Estimated by a model fitted to DFT

At the ML-estimated r2SCAN+rVV10 level, a film of AlGaAs2(100) [zincblende (110)] on silver chloride (100) shows a work of separation of 1.1 J/m². At the ML-estimated r2SCAN+rVV10 level, a film of molybdenum mononitride (10-10) on indium(101) shows a work of separation of 1.53 J/m².